Surrogate-model predictions

compound & case & method & remark & result \\
\hline
polar orthorhombic HfO2 & empty O lattice site next to interstitial K & estimated HSE06 & shallow levels aren't counted & energy of the -1/-2 transition above the valence band top 5.81 eV \\
beta-Ga2O3 & nearest-neighbor pair of a Cu_i interstitial and a Zn_Ga substitution & ML-predicted HSE06 & shallow levels aren't counted & ε(+2/+1) referenced to the valence band edge 0.34 eV \\